compound, method, remark, formation energy per atom (E_form) [eV per atom]
amorphous Si37As26Se37, ML-r2SCAN+rVV10, a learned potential made the glass, -0.16
amorphous Si61La31Zn8 oxide, ML-r2SCAN+rVV10, a learned potential made the glass, -3.17
a-Fe80Mg11Al9 (at.%), ML-r²SCAN, a learned potential made the glass, 0.07
a-Zr61Fe20B11P8 (at.%), ML-r²SCAN, a learned potential made the glass, -0.24
amorphous In51P26Sn23 oxide, ML-r2SCAN+rVV10, a learned potential made the glass, -2.02
a-Ni60Y23P17 (at.%), ML-r²SCAN, a learned potential made the glass, -0.59
amorphous Si72Co20Al8 oxide, ML-r2SCAN+rVV10, a learned potential made the glass, -2.81
a-W62Ni30Al8 (at.%), ML-r²SCAN, a learned potential made the glass, 0.23
amorphous Hf48Ba25Zr17Ta10 oxide, ML-r2SCAN+rVV10, a learned potential made the glass, -3.58
melt-quenched amorphous C53Si42N5 (mass density 2.439 g cm⁻³), ML-r2SCAN+rVV10, a learned potential made the glass, 0.29
melt-quenched amorphous (Y2O3)0.452(Al2O3)0.287(TiO2)0.261, ML-r2SCAN+rVV10, a learned potential made the glass, -3.60
a-Fe55Ta26B19 (at.%), ML-r²SCAN, a learned potential made the glass, 0.01
melt-quenched amorphous (ZnO)0.737(B2O3)0.17(TiO2)0.094, ML-r2SCAN+rVV10, a learned potential made the glass, -2.06
amorphous Bi10P14Se76, ML-r2SCAN+rVV10, a learned potential made the glass, -0.02
melt-quenched amorphous Ge5Si38Se38S19 (at.%), ML-r2SCAN+rVV10, a learned potential made the glass, -0.35
melt-quenched amorphous (MgO)0.46(SiO2)0.42(BaO)0.12, ML-r2SCAN+rVV10, a learned potential made the glass, -3.06
melt-quenched amorphous Si0.72Y0.21Al0.07O1.569N0.194, ML-r2SCAN+rVV10, a learned potential made the glass, -2.93
melt-quenched amorphous Hf0.65Si0.35O1.455N0.364, ML-r2SCAN+rVV10, a learned potential made the glass, -3.01
amorphous Si58B36Y6 oxynitride with 44% N, ML-r2SCAN+rVV10, a learned potential made the glass, -1.99
melt-quenched amorphous As61S39 (at.%), ML-r2SCAN+rVV10, a learned potential made the glass, 0.01
melt-quenched amorphous In24Ge7S69 (at.%), ML-r2SCAN+rVV10, a learned potential made the glass, -0.41
a-Mo70Ti18Si12 (at.%), ML-r²SCAN, a learned potential made the glass, 0.04
amorphous Hf46Ti28K19Sc7 oxide, ML-r2SCAN+rVV10, a learned potential made the glass, -3.47
melt-quenched amorphous Si0.7Al0.17Sr0.13O0.987N0.532, ML-r2SCAN+rVV10, a learned potential made the glass, -2.35